Predictions of a model fitted to DFT for possibly hypothetical materials.

With ML-HSE06 hybrid DFT, we obtain for Al3Ba3BiGa2O12 (Cc) an electronic permittivity of 3.23.
With ML-r2SCAN meta-GGA, we obtain for AuIrO2 (R-3m) an electronic permittivity of 11.3.
With ML-HSE06 hybrid DFT, we obtain for Ba3WO6 (R-3) an electronic permittivity of 3.68.
With ML-r2SCAN meta-GGA, we obtain for K3MnN3 (C2/m) an electronic permittivity by r2SCAN of 4.74.
With ML-HSE06 hybrid DFT, we obtain for C23H14O3 (P-1) an electronic permittivity of 3.28.
Calculations on LaO2Rb (R-3m) with ML-r2SCAN meta-GGA yield an electronic permittivity of 3.55.
With ML-HSE06 hybrid DFT, we obtain for LaNa16O19Sb3Ti (P4/nmm) an electronic permittivity of 2.87.
With ML-HSE06 hybrid DFT, we obtain for HfO5RuSr (C2/c) an electronic permittivity of 5.13.
Calculations on Nb2Se8Zn3 (Pbam) with ML-r2SCAN meta-GGA yield an electronic permittivity by r2SCAN of 9.9.
With ML-r2SCAN and r2SCAN+rVV10, we obtain for AuNa2Sb (Cmcm) an electronic permittivity of 14.1.
With ML-HSE06 hybrid DFT, we obtain for CuF10Ge2Zn (Immm) an electronic permittivity of 2.35.
With ML-r2SCAN meta-GGA, we obtain for GeLu2O5 (C2/c) an electronic permittivity by r2SCAN of 3.46.